Estimated by a model fitted to DFT

With ML-estimated r2SCAN+rVV10, we obtain for I4/mmm ZrH₂(112) covered by Fm3̄m LaH₂(111) an interfacial work of separation of 1.72 J/m².

Calculations on R3̄m Sr₃V₂O₈(0001) covered by R3̄m As(0001) with ML-estimated r2SCAN+rVV10 (remark: this method failed a lab check: work of separation) yield an interfacial work of separation of 0.34 J/m².

Calculations on Pnma Sr₃GeO(010) covered by C2/c BiVO₄(010) with ML-estimated r2SCAN+rVV10 yield an interfacial work of separation of 1.58 J/m².

With ML-estimated r2SCAN+rVV10, we obtain for P3̄m1 Sm₂O₂S(011̄1) covered by Fm3̄m TbTe(100) (remark: this method failed a lab check: work of separation) an interfacial work of separation of 0.68 J/m².

Calculations on P4/mmm Ca₃BN₃(110) covered by Cmcm Ca₃VN₃(001) with ML-estimated r2SCAN+rVV10 yield an interfacial work of separation of 1.79 J/m².

Calculations on F-43m AlAs(100) on P-4m2 InGaAs2(001) [zincblende (100)] with ML-estimated r2SCAN+rVV10 yield an interfacial work of separation of 1.73 J/m².

Calculations on F4̄3m AlSb(110) covered by Fm3̄m Al(100) with ML-estimated r2SCAN+rVV10 (remark: this method failed a lab check: work of separation) yield an interfacial work of separation of 0.98 J/m².

Calculations on P2₁/m PbTi₃O₇(001) covered by Fm3̄m Ni(111) with ML-estimated r2SCAN+rVV10 (remark: this method failed a lab check: work of separation) yield an interfacial work of separation of 1.61 J/m².

Calculations on Pm3̄m Ti₃InN(100) covered by Pnma SrNbO₃(010) with ML-estimated r2SCAN+rVV10 yield an interfacial work of separation of 4.22 J/m².

Calculations on P43212 Cu2S(100) on F-43m CdTe(110) with ML-estimated r2SCAN+rVV10 yield an interfacial work of separation of 0.39 J/m².

Calculations on P-31c Ti6O(0001) on P63/mmc Pt2B(0001) with ML-estimated r2SCAN+rVV10 yield an interfacial work of separation of 5.93 J/m².

Calculations on I4̄ BPO₄(100) covered by I4/m Ti₄O₅(100) with ML-estimated r2SCAN+rVV10 (remark: this method failed a lab check: work of separation) yield an interfacial work of separation of 1.76 J/m².

Calculations on Pm3̄m MgPd(110) covered by Cmmm Nb₅B₆(010) with ML-estimated r2SCAN+rVV10 yield an interfacial work of separation of 3.08 J/m².

With ML-estimated r2SCAN+rVV10, we obtain for Pm-3m NbIr3(110) on P213 RhSi(100) an interfacial work of separation of 4.49 J/m².

With ML-estimated r2SCAN+rVV10, we obtain for Fm3̄m Co₂FeAl(100) covered by P6₃/mmc Ti₃SiC₂(0001) an interfacial work of separation of 5.34 J/m².

With ML-estimated r2SCAN+rVV10, we obtain for R-3m CdCl2(0001) on I41/a CaWO4(112) an interfacial work of separation of 0.25 J/m².

Calculations on I4̄2d CuAlTe₂(110) covered by Pm3̄m BaSnO₃(100) with ML-estimated r2SCAN+rVV10 yield an interfacial work of separation of 1.41 J/m².

Calculations on P6₃/mmc Ti₂InN(0001) covered by Fddd TiGe₂(010) with ML-estimated r2SCAN+rVV10 yield an interfacial work of separation of 3.71 J/m².

Calculations on I4/m Ba₂CaWO₆(110) covered by P6₃/mmc MoTe₂(0001) with ML-estimated r2SCAN+rVV10 yield an interfacial work of separation of 0.39 J/m².

Calculations on P-31c Ti6O(10-10) on Cmcm CsCuO(100) with ML-estimated r2SCAN+rVV10 (remark: this method failed a lab check: work of separation) yield an interfacial work of separation of 2.07 J/m².

Calculations on Pm3̄m Ba₃SnO(111) covered by I4/mmm MoSi₂(001) with ML-estimated r2SCAN+rVV10 yield an interfacial work of separation of 1.89 J/m².

With ML-estimated r2SCAN+rVV10, we obtain for the Ni(111)/Ta₂Si(112) interface (remark: this method has passed no lab check, and failed one on pairs that react) an interfacial work of separation of 4.67 J/m².

With ML-estimated r2SCAN+rVV10, we obtain for the Sr(001)/Ta-terminated TaB₂(0001) interface (remark: this method has passed no lab check, and failed one on pairs that react) an interfacial work of separation of 1.75 J/m².

With ML-estimated r2SCAN+rVV10, we obtain for P4/mmm PdHg(101) covered by Fm3̄m Pd(110) an interfacial work of separation of 2.68 J/m².